Estimated by a model fitted to DFT

According to ML-r2SCAN+rVV10, Pm-3m HfRu(110) on Pmmn RuB2(110) has a work of separation of 5.03 J m-2.